Approximate values from a learned model for real and hypothetical materials (not simulated directly):

Calculations on Ir(111) deposited on NiGe(210) with ML-r2SCAN+rVV10 (remark: this method failed a lab check) yield a work of separation of 3.25 J/m². Calculations on CuAu(101) deposited on LaScO₃(100) with ML-r2SCAN+rVV10 (remark: this method failed a lab check) yield a work of separation of 1.10 J/m². With ML-r2SCAN+rVV10, we obtain for CoAl(110) deposited on β-gallia-structured Ga₂O₃(010) (remark: this method failed a lab check) a work of separation of 2.30 J/m². With ML-r2SCAN+rVV10, we obtain for Cu₃Au(111) deposited on AlF₃(112̄0) (remark: this method failed a lab check) a work of separation of 0.28 J/m². With ML-r2SCAN+rVV10, we obtain for Os(0001) deposited on VSi₂(112̄1) (remark: this method failed a lab check) a work of separation of 4.76 J/m². With ML-r2SCAN+rVV10, we obtain for Sr(001) on HfC(001) (rock salt structure) (remark: this method failed a lab check) a work of separation of 1.13 J/m². Calculations on Ni(111) deposited on RuSi(110) with ML-r2SCAN+rVV10 (remark: this method failed a lab check) yield a work of separation of 4.22 J/m². With ML-r2SCAN+rVV10, we obtain for Zn(0001) deposited on tetragonal zirconia-structured HfO₂(101) (remark: this method failed a lab check) a work of separation of 0.57 J/m². Calculations on CuAu(101) deposited on NaF(110) with ML-r2SCAN+rVV10 (remark: this method failed a lab check) yield a work of separation of 0.55 J/m². With ML-r2SCAN+rVV10, we obtain for Ni(001) deposited on CaWO₄(112) (remark: this method failed a lab check) a work of separation of 1.05 J/m². Calculations on RuAl(110) deposited on YF₃(111) with ML-r2SCAN+rVV10 (remark: this method failed a lab check) yield a work of separation of 0.67 J/m². Calculations on Ba(110) deposited on layered boron nitride-structured BN(0001) with ML-r2SCAN+rVV10 (remark: this method failed a lab check) yield a work of separation of 0.33 J/m². Calculations on Ru(0001) deposited on SrMoO₄(001) with ML-r2SCAN+rVV10 (remark: this method failed a lab check) yield a work of separation of 1.03 J/m². Calculations on Au(111) on HfSi(210) (FeB structure) with ML-r2SCAN+rVV10 (remark: this method failed a lab check) yield a work of separation of 2.63 J/m². Calculations on Cu(001) deposited on LiYF₄(101) with ML-r2SCAN+rVV10 (remark: this method failed a lab check) yield a work of separation of 0.46 J/m². With ML-r2SCAN+rVV10, we obtain for NiAl(110) deposited on ε-TaN-structured TaN(101̄1) (remark: this method failed a lab check) a work of separation of 2.79 J/m². Calculations on Al(111) deposited on LaAlO₃(112̄0) with ML-r2SCAN+rVV10 (remark: this method failed a lab check) yield a work of separation of 1.18 J/m². Calculations on In(101) deposited on LiCl(001) with ML-r2SCAN+rVV10 (remark: this method failed a lab check) yield a work of separation of 0.25 J/m². With ML-r2SCAN+rVV10, we obtain for Os(0001) deposited on 4H-structured SiC(112̄0) (remark: this method failed a lab check) a work of separation of 3.54 J/m². Calculations on Cr(110) deposited on VB(111) with ML-r2SCAN+rVV10 (remark: this method failed a lab check) yield a work of separation of 4.81 J/m². Calculations on CuPd(110) deposited on V-terminated V₃Si(001) with ML-r2SCAN+rVV10 (remark: this method failed a lab check) yield a work of separation of 4.09 J/m². With ML-r2SCAN+rVV10, we obtain for CuZn(110) deposited on PbWO₄(101) (remark: this method failed a lab check) a work of separation of 0.52 J/m². With ML-r2SCAN+rVV10, we obtain for Sc(0001) on GaN(10−10) (wurtzite structure) (remark: this method failed a lab check) a work of separation of 3.45 J/m². Calculations on Tl(0001) on Nb-ended NbB2(0001) (aluminium diboride structure) with ML-r2SCAN+rVV10 (remark: this method failed a lab check) yield a work of separation of 2.41 J/m². Calculations on Mo(110) on Ta2O5(111) (B-type pentoxide structure) with ML-r2SCAN+rVV10 (remark: this method failed a lab check) yield a work of separation of 1.87 J/m². With ML-r2SCAN+rVV10, we obtain for Ag(001) deposited on LiGaO₂(100) (remark: this method failed a lab check) a work of separation of 1.29 J/m². With ML-r2SCAN+rVV10, we obtain for Rh(111) deposited on β-gallia-structured Al₂O₃(100) (remark: this method failed a lab check) a work of separation of 0.78 J/m². With ML-r2SCAN+rVV10, we obtain for Ru(0001) deposited on LaAlO₃(112̄0) (remark: this method failed a lab check) a work of separation of 1.52 J/m². Calculations on AgMg(110) on PtSi(210) (MnP structure) with ML-r2SCAN+rVV10 (remark: this method failed a lab check) yield a work of separation of 2.20 J/m². With ML-r2SCAN+rVV10, we obtain for RuAl(110) deposited on PtCoO₂(112̄0) (remark: this method failed a lab check) a work of separation of 3.10 J/m². Calculations on Ru(0001) deposited on Al-terminated Ta₂AlC(0001) with ML-r2SCAN+rVV10 (remark: this method failed a lab check) yield a work of separation of 4.93 J/m². With ML-r2SCAN+rVV10, we obtain for Al3Sc(111) on B-ended TaB2(0001) (aluminium diboride structure) (remark: this method failed a lab check) a work of separation of 2.88 J/m².